formula; theory; remark; effective work function [eV]
crystalline Nb3Mo on amorphous HfO2; ML-DFT (r2SCAN); "a learned potential made the glass; this method failed a lab check"; 3.82
a-ZrO2 with a crystalline MoNbC2 overlayer; ML-DFT (r2SCAN); "a learned potential made the glass; this method failed a lab check"; 4.15
a-HfO2 with a crystalline RuTa overlayer, interfacial oxygen 4.5 nm⁻²; ML-DFT (r2SCAN); "a learned potential made the glass; this method failed a lab check"; 4.36
a-HfO2 with an OsBa overlayer; ML-DFT (r2SCAN); "a learned potential made the glass; this method failed a lab check"; 3.32
a-Al2O3 with an Al3Ir overlayer, interfacial oxygen 2 nm⁻²; ML-DFT (r2SCAN); "a learned potential made the glass; this method failed a lab check"; 3.71
a-ZrO2 with a CdPt overlayer, interfacial oxygen 7 nm⁻²; ML-DFT (r2SCAN); "a learned potential made the glass; this method failed a lab check"; 5.53
a-ZrO2 with a Sn3Tc overlayer; ML-DFT (r2SCAN); "a learned potential made the glass; this method failed a lab check"; 4.23
Cu3Ga on amorphous HfSiO4; ML-DFT (r2SCAN); "a learned potential made the glass; this method failed a lab check"; 4.29
a-HfO2 with an Ir3Co overlayer; ML-DFT (r2SCAN); "a learned potential made the glass; this method failed a lab check"; 4.71
a-HfO2 with a crystalline HfTaN2 overlayer, interfacial oxygen 2 nm⁻²; ML-DFT (r2SCAN); "a learned potential made the glass; this method failed a lab check"; 4.53
a-Al2O3 with a crystalline Mg3Mo overlayer; ML-DFT (r2SCAN); "a learned potential made the glass; this method failed a lab check"; 3.45
a-ZrO2 with a Sn3Al overlayer, interfacial oxygen 2 nm⁻²; ML-DFT (r2SCAN); "a learned potential made the glass; this method failed a lab check"; 3.91
Bi3Mn on amorphous HfO2; ML-DFT (r2SCAN); "a learned potential made the glass; this method failed a lab check"; 4.37
a-HfSiO4 with a Tc overlayer, interfacial oxygen 7 nm⁻²; ML-DFT (r2SCAN); "a learned potential made the glass; this method failed a lab check"; 5.20
a-HfO2 with a crystalline Ta3YN4 overlayer; ML-DFT (r2SCAN); "a learned potential made the glass; this method failed a lab check"; 3.72
a-Al2O3 with an Y3Ti overlayer, interfacial oxygen 4.5 nm⁻²; ML-DFT (r2SCAN); "a learned potential made the glass; this method failed a lab check"; 3.25
a-Al2O3 with a crystalline Ti3TaC4 overlayer, interfacial oxygen 4.5 nm⁻²; ML-DFT (r2SCAN); "a learned potential made the glass; this method failed a lab check"; 3.81
crystalline Al3Ti on amorphous HfSiO4; ML-DFT (r2SCAN); "a learned potential made the glass; this method failed a lab check"; 3.93
TlNb on amorphous HfO2; ML-DFT (r2SCAN); "a learned potential made the glass; this method failed a lab check"; 3.97
a-ZrO2 with a SbNb overlayer; ML-DFT (r2SCAN); "a learned potential made the glass; this method failed a lab check"; 4.48
a-ZrO2 with a crystalline NbYC2 overlayer, interfacial oxygen 2 nm⁻²; ML-DFT (r2SCAN); "a learned potential made the glass; this method failed a lab check"; 3.50
a-ZrO2 with a Pb3Sr overlayer, interfacial oxygen 7 nm⁻²; ML-DFT (r2SCAN); "a learned potential made the glass; this method failed a lab check"; 4.39
a-HfO2 with a crystalline Co3TaN4 overlayer, interfacial oxygen 2 nm⁻²; ML-DFT (r2SCAN); "a learned potential made the glass; this method failed a lab check"; 4.58
a-HfSiO4 with a V3Zr overlayer, interfacial oxygen 7 nm⁻²; ML-DFT (r2SCAN); "a learned potential made the glass; this method failed a lab check"; 4.01